These calculated values have been blurred a little, so none is exact

approximate HSE06 predicts that C at a N site next to In on the Ga site in wurtzite GaN (space group P63mc) has a binding energy associated with C_N(-1) + In_Ga(0) → C_N–In_Ga(-1) of -0.01 eV.

approximate HSE06 predicts that C on Al's site next to Y on Al's site in alpha-Al2O3 has a complex binding energy, C_Al(0) + Y_Al(0) → C_Al–Y_Al(0) of 1.24 eV.

approximate HSE06 gives fluorine at a carbon site next to a V_Si vacancy in 4H-SiC a transition level for 0/-1 relative to the VBM of 2.53 eV.

approximate HSE06 gives the P_Si-Si_i pair in diamond cubic Si (space group Fd-3m) (remark: P_Si–Si_i(0) has rearranged away from the named sites) an energy gain upon P_Si(+1) + Si_i(-1) → P_Si–Si_i(0) of 0.92 eV.

approximate HSE06 predicts that a nearest-neighbor pair of titanium in place of one hafnium atom and aluminum replacing a hafnium atom in HfO2 (space group Pca21) (remark: the host may rearrange around Al_Hf–Ti_Hf(+1)) has an energy lowering upon pairing, Al_Hf(0) + Ti_Hf(+1) → Al_Hf–Ti_Hf(+1) of 0.17 eV.